Machine-learning estimates, not calculations

InGaZnO4 (space group P2/m), Fe on Ga's site next to Sn on In's site, an ordered alloy; surrogate HSE06 (remark: shallow levels aren't counted); transition level above valence band (+2/+1): 0.06 eV
4H-SiC, Ag atom occupying a Si site next to Si at a C site; ML-predicted HSE06 (remark: shallow levels aren't counted); 0/-1 level relative to the VBM: 1.14 eV
diamond, vacancy of C next to interstitial F; ML-estimated HSE06 (remark: shallow levels aren't counted); location of ε(-1/-2) above the valence band edge: 3.6 eV
monoclinic HfO2, complex of the Ta_Hf substitutional defect and a single Fe interstitial at nearest-neighbour separation; estimated HSE06 (remark: shallow levels aren't counted); 0/-1 level, VBM-referenced: 5.04 eV
beta-Ga2O3 (space group C2/m), C_Ga-P_O complex; ML-predicted HSE06 (remark: shallow levels aren't counted); E(+4/+2) − E_VBM: 1.79 eV
α-Al2O3 (space group R-3c), interstitial C next to interstitial Li; ML-HSE06 (remark: shallow levels aren't counted); transition level for +3/+2 relative to the VBM: 2.15 eV